Estimates, from a fitted model

For each compound: ML-estimated volume per atom [Å³ per atom]; ML-estimated bulk modulus [GPa]; ML-estimated isotropic shear modulus [GPa]
P4/mmm TiAgTl2: 21, 77, 28
Sn2Bi2Se5: 28, 44, 21
BaCa2SbI3: 40, 23, 15
B4H6S4Tc: 13.1, 17, 12
SmCo3B4O12: 9.5, 180, 71
Cmce LiGaPH4O7: 9.4, 47, 26
Sr6Ge6Co3O5: 19.0, 77, 42
LuH3CSiBr: 14.8, 34, 18